Machine-learning estimates for materials that may not exist:

Task: estimate the ML-HSE06 hybrid DFT result for a Rb2MnSnS4(1 0 0) slab (space group I-4) (from the bulk band edges).
Answer: ionization potential (IP) 6.46 eV

Task: estimate the ML-HSE06 hybrid DFT result for the (103) surface of Pb2HfN4 (space group I4/mmm) (from the bulk band edges).
Answer: ionization potential (IP) 5.36 eV

Q: What does ML-HSE06 hybrid DFT give for a SrLa2BiO6(1 0 0) slab (space group P-1) (from the bulk band edges)?
A: The ionization potential (IP) is 4.09 eV.

Task: estimate the ML-r2SCAN meta-GGA result for a Na4AlNH4(10-11) slab (space group R3m) (from the bulk band edges).
Answer: ionization potential (IP) 3.39 eV

Task: estimate the ML-HSE06 hybrid DFT result for an Er(SO3)Cl(0 1 0) slab (space group Pnma) (from the bulk band edges) (remark: 4f levels left out).
Answer: ionization potential (IP) 8.60 eV

Q: What does ML-HSE06 hybrid DFT give for a LuSc3Ag4S8(1 0 0) slab (space group P4_12_12) (from the bulk band edges)?
A: The ionization potential (IP) is 6.03 eV.

Q: What does ML-r2SCAN+U give for a Mg3Fe4V6O24(0 1 0) slab (space group P-1) (from the bulk band edges)?
A: The ionization potential (IP) is 7.65 eV.

Task: estimate the ML-r2SCAN+rVV10 result for a thulium nitrate(1 0 0) slab (space group P2_1/c) (from the bulk band edges) (remark: 4f levels left out).
Answer: ionization potential (IP) 8.79 eV

Q: What does ML-HSE06 hybrid DFT give for the (101) surface of KNaFeGeO4 (space group I-4) (from the bulk band edges)?
A: The ionization potential (IP) is 3.43 eV.

Task: estimate the ML-r2SCAN+rVV10 result for a Zn2Sn2SbAs3(1 0 0) slab (space group C2) (from the bulk band edges).
Answer: ionization potential (IP) 4.84 eV

Q: What does ML-HSE06 hybrid DFT give for a Sr3LaInO6(11-20) slab (space group R-3c) (from the bulk band edges)?
A: The ionization potential (IP) is 4.68 eV.

Q: What does ML-r2SCAN+rVV10 give for a Li2Mg17Bi6Sb26(0 1 0) slab (space group Fddd) (from the bulk band edges)?
A: The ionization potential (IP) is 4.67 eV.

Task: estimate the ML-r2SCAN meta-GGA result for a Pb4Al2O7(10-12) slab (space group P-3) (from the bulk band edges).
Answer: ionization potential (IP) 5.44 eV

Q: What does ML-HSE06 hybrid DFT give for a chromium dinitride(10-10) slab (space group P6_3/mmc) (from the bulk band edges)?
A: The ionization potential (IP) is 4.44 eV.

Task: estimate the ML-r2SCAN meta-GGA result for a Hg3BeS4(1 0 2) slab (space group I-42m) (from the bulk band edges).
Answer: ionization potential (IP) 6.00 eV

Task: estimate the ML-HSE06 hybrid DFT result for the (10-1) surface of Cs2KTa3O9 (space group P21) (from the bulk band edges).
Answer: ionization potential (IP) 6.01 eV

Task: estimate the ML-HSE06 hybrid DFT result for a magnesium sulfide(1 0 0) slab (space group F-43m) (from the bulk band edges).
Answer: ionization potential (IP) 6.71 eV

Q: What does ML-HSE06 hybrid DFT give for a Mg2IrO4(1 1 0) slab (space group Cmmm) (from the bulk band edges)?
A: The ionization potential (IP) is 4.53 eV.

Q: What does ML-r2SCAN meta-GGA give for a Sn3P4(1 0 0) slab (space group P-43m) (from the bulk band edges)?
A: The ionization potential (IP) is 5.36 eV.

Q: What does ML-r2SCAN meta-GGA give for a Cs3P7(1 1 0) slab (space group Cm) (from the bulk band edges)?
A: The ionization potential (IP) is 3.51 eV.

Q: What does ML-HSE06 hybrid DFT give for a CsNp3O9(-1 1 2) slab (space group P-1) (from the bulk band edges)?
A: The ionization potential (IP) is 6.69 eV.

Task: estimate the ML-HSE06 hybrid DFT result for a LuMgScHfO6(1 0 0) slab (space group P2_1) (from the bulk band edges).
Answer: ionization potential (IP) 7.24 eV

Task: estimate the ML-r2SCAN meta-GGA result for a LuVRh2SbAs(1 1 2) slab (space group P-4m2) (from the bulk band edges).
Answer: ionization potential (IP) 4.27 eV

Task: estimate the ML-r2SCAN meta-GGA result for a strontium bromide(1 0 0) slab (space group I4cm) (from the bulk band edges).
Answer: ionization potential (IP) 6.92 eV

Task: estimate the ML-HSE06 hybrid DFT result for a wurtzite-derived Zn3WN4(0 1 0) slab (from the bulk band edges).
Answer: ionization potential (IP) 6.22 eV

Q: What does ML-HSE06 hybrid DFT give for a Ce7Ni2O16(1 1 0) slab (space group I4_1/amd) (from the bulk band edges)?
A: The ionization potential (IP) is 6.20 eV.

Q: What does ML-r2SCAN+rVV10 give for the (102) surface of MgZn4Te5 (space group I-4m2) (from the bulk band edges)?
A: The ionization potential (IP) is 5.51 eV.

Q: What does ML-r2SCAN+rVV10 give for a C9H11Cl2NO2(0 0 1) slab (space group P-1) (from the bulk band edges)?
A: The ionization potential (IP) is 5.56 eV.

Task: estimate the ML-r2SCAN+rVV10 result for a BaMnSc2S5(0 1 5) slab (space group Amm2) (from the bulk band edges).
Answer: ionization potential (IP) 5.09 eV

Q: What does ML-HSE06 hybrid DFT give for the (010) surface of B7AsO12 (space group P21/c) (from the bulk band edges)?
A: The ionization potential (IP) is 8.48 eV.

Q: What does ML-r2SCAN+U give for a Cr8AsP7O40(0 1 0) slab (space group Pna2_1) (from the bulk band edges)?
A: The ionization potential (IP) is 9.18 eV.

Task: estimate the ML-HSE06 hybrid DFT result for a NiSCN(10-10) slab (space group P6_3mc) (from the bulk band edges).
Answer: ionization potential (IP) 6.34 eV